{"formula": "WNb₂TiO₁₀", "sg": "P2₁/m", "case": "neutral Ti-site vacancy (V_Ti), μ_Ti at the Ti-rich limit", "xc": "ML-r²SCAN", "defect formation energy [eV]": 14.06}
{"formula": "melt-quenched amorphous As₂₇Te₄₇Se₂₆", "xc": "ML-r2SCAN+D3", "remark": "a learned potential made the glass", "formation energy [eV per atom]": 0.07}
{"formula": "GeB₆Te₄Pb₂Se₈", "sg": "P2₁/c", "xc": "ML-r2SCAN+rVV10", "formation energy from the elements [eV per atom]": -0.23}
{"formula": "ordered Ga₀.₅Al₀.₅F₃", "sg": "R3̄", "case": "Pb incorporated on the Ga sublattice (Pb_Ga)", "xc": "ML-r2SCAN with HSE06 band edges", "remark": "further charges may be stable", "charge-state transition level (+/0) referenced to the VBM [eV]": 4.98}
{"formula": "AlGaSb₂(110) with a Ti overlayer", "xc": "ML-r²SCAN", "specific interfacial energy [J m⁻²]": -0.04}
{"formula": "C₄H₃N₂O₃AsZn", "sg": "P2₁/c", "xc": "ML-r2SCAN+rVV10", "estimated VBM–CBM gap [eV]": 3.64}
{"formula": "hexagonal Hf(0001)/orthorhombic InPO₄(001) stack", "xc": "ML-r2SCAN+rVV10 with HSE06 band edges", "remark": "this method failed a lab check", "electron barrier height [eV]": 1.08}
{"formula": "cubic SrMg(110)/TiO₂(100) [P4₂/mnm] junction", "xc": "ML-r2SCAN+rVV10", "remark": "this method failed a lab check", "W_sep [J m⁻²]": 1.75}
{"formula": "melt-quenched amorphous Al₀.₆₈Si₀.₃₂O₁.₂₂₈N₀.₂₈₈", "xc": "ML-r2SCAN+rVV10", "remark": "a learned potential made the glass", "formation energy [eV per atom]": -2.72}
{"formula": "a-In₄₇Ca₅₃", "xc": "ML-r²SCAN", "remark": "a learned potential made the glass", "gravimetric density [g cm⁻³]": 3.58}
{"formula": "ZnSbAsO₆", "sg": "P3̄1c", "xc": "ML-r²SCAN", "hole effective mass [m0]": 3.6}
{"formula": "amorphous SiO₂/HfO₂ interface modified by an oxide layer of 50 at.% Ce and 50 at.% Pr on a cation basis", "xc": "ML-r²SCAN", "remark": "a learned potential made the glass; this method failed a lab check; the HfO2 is largely crystalline", "V_th shift [V]": -0.527}
{"formula": "Ga₁₄Mg₉GeS₃₂", "sg": "Cmm2", "xc": "ML-r²SCAN", "estimated VBM–CBM gap [eV]": 2.04}
{"formula": "melt-quenched amorphous In₁₈Te₈₂", "xc": "ML-r2SCAN+rVV10", "remark": "a learned potential made the glass", "formation energy [eV per atom]": -0.08}
{"formula": "Ge₂Se₃", "sg": "Pnma", "xc": "ML-HSE06", "estimated VBM–CBM gap [eV]": 0.53}
{"formula": "NbC(100)/PdS₂ monolayer junction", "xc": "ML-r2SCAN+rVV10", "work per unit area to rigidly separate the interface [J m⁻²]": 0.99}
{"formula": "GaN channel with an a-Ge₀.₈B₀.₂O₁.₁ dielectric", "xc": "ML-r2SCAN with hybrid band edges", "remark": "a learned potential made the glass; this method failed a lab check", "band offset CBM(insulator) − CBM(semiconductor) [eV]": 1.67}
{"formula": "UHg₃Te₂Br₆", "sg": "C2/m", "xc": "ML-r2SCAN+U+rVV10", "hole effective mass [m0]": 4.3}
{"formula": "AuC2O2", "sg": "P21/c", "case": "at 300 K", "xc": "ML-r²SCAN", "lattice contribution to thermal conductivity in the isotopically pure limit [W/m-K]": 1.65}
{"formula": "Au₆Mg₃SrN₂", "sg": "Pm", "xc": "ML-r²SCAN", "ρ(300 K) [μΩ cm]": 26.2}
{"formula": "KEuGeSe3", "sg": "P21/c", "case": "(100) surface", "xc": "ML-r2SCAN+rVV10", "E_vac − E_VBM [eV]": 2.74}
{"formula": "Ag(111)/ZrSe₂ monolayer junction", "xc": "ML-r2SCAN+rVV10 with HSE06 band edges", "remark": "this method failed a lab check", "electron barrier height [eV]": 0.21}
{"formula": "Na2PtSe2", "sg": "Cmc21", "case": "N on Se's site", "xc": "ML-r2SCAN with HSE06 band edges", "remark": "further charges may be stable", "acceptor ionization energy (0/-) [eV]": 1.55}
{"formula": "Pt₂Ni₂Mn₂TiLa", "sg": "I4̄m2", "xc": "ML-r²SCAN", "bulk modulus B [GPa]": 125}
{"formula": "UGd₂Se₅", "sg": "Pnma", "case": "(0 1 1)-oriented surface", "xc": "ML-r2SCAN+D4", "E_vac − E_VBM [eV]": 4.84}
{"formula": "ThTi9CrC2N3O4", "sg": "P1", "case": "(102) surface", "xc": "an ML model of the study of adsorption in HSE06 (starting from r2SCAN's structures)", "E_ad of H using HSE06 [eV]": -1.06}
{"formula": "double-layer MnPS₃", "xc": "ML-r2SCAN+rVV10", "remark": "this method failed a lab check", "work of separation W_sep [J m⁻²]": 0.247}
{"formula": "MgZr deposited on a-Al₂O₃, interfacial oxygen 4.5 nm⁻²", "xc": "ML-r²SCAN", "remark": "a learned potential made the glass; this method failed a lab check", "effective work function [eV]": 3.40}
{"formula": "amorphous Hf53Ge18Cu16Y13 oxide", "xc": "ML-r2SCAN with HSE06's shift", "remark": "a learned potential made the glass; this method failed a lab check", "estimated Tauc gap [eV]": 4.57}
{"formula": "CdZnTe₂(110) with a Ni₄B₃ overlayer", "xc": "ML-r²SCAN", "specific interfacial energy [J m⁻²]": 1.31}
{"formula": "melt-quenched amorphous Hf₀.₆₉B₀.₁₆Ga₀.₁₅O₀.₉₂₂N₀.₆₁₅", "xc": "ML-r2SCAN+rVV10", "remark": "a learned potential made the glass", "formation energy [eV per atom]": -2.53}
{"formula": "CuNp₃BaO₇F₆", "sg": "C2/c", "xc": "ML-r²SCAN", "ε_∞": 3.85}